Estimates for ideal, clean interfaces

crystal; theory; remark; work of separation [J/m²]
cubic YIr₂(100) on top of hexagonal NiSb(101̄0); ML-estimated r²SCAN+rVV10; -; 2.92
cubic YPd₃(110) on top of cubic GaAs(110); ML-estimated r²SCAN+rVV10; this method failed a lab check: work of separation; 2.23
hexagonal Nb₂AlC(0001) on top of orthorhombic Fe₃Al₂Si₄(001); ML-estimated r²SCAN+rVV10; -; 4.57
cubic TiIr₃(100) on top of orthorhombic CaSnO₃(010); ML-estimated r²SCAN+rVV10; this method failed a lab check: work of separation; 3.76
P63/mcm Ta5N6(0001) on Pm-3m TmAu(110); ML-estimated r²SCAN+rVV10; -; 2.51
Ca(111) on Pd2Si(0001) (Fe2P structure); ML-estimated r²SCAN+rVV10; this method has passed no lab check, and failed one on pairs that react; 2.25
tetragonal AgInSe₂(101) on top of cubic CeO₂(110); ML-estimated r²SCAN+rVV10; -; 0.54
orthorhombic Ru₄Si₃(001) on top of layered hexagonal MgMoN₂(0001); ML-estimated r²SCAN+rVV10; this method failed a lab check: work of separation; 2.15